Estimates, from a fitted model

compound | ML-estimated highest optical phonon frequency [meV]
Nb2Fe4S9 = 53.0
NiC2O2 = 243
ZnIn2O4 = 76.9
LaTb3O6 = 73.6
PbSe0.92O0.08 = 7.89
Cu3OS3Cl = 93.7
Cs2Al2Cl6 = 52.0
LaTa2AgO7 = 112
SrYCoCaO5 = 89.2
Sc2SnI2 = 30.9
GdKO2 = 55.7
Mg2CdWO6 = 99.4
ScCo2F9 = 80.2
KNa2P = 24.0
SbCrMoO7 = 118
Bi2Pd2O7 = 80.9
SnTe0.99Cl0.01 = 5.12
Dy2B8O15 (space group P2/c) = 171
CuS2Cl = 53.2
Cl10FeK3Pd = 43.1
Hg0.7Mg0.3Se = 35.5
Sr3Nb2ZnO9 = 102
LaCl3O12 = 151
MgGeP2 = 50.0
Sn2O = 39.7
LiAl3 = 43.7
Ta4Pt3Te16 = 25.5
Li0.2K2.8VO8 (space group I-42m) = 112
KSb(SiO3)3 = 139
GaO = 78.7
RbGa(NLi2)4 = 91.9
K2VHO4 = 221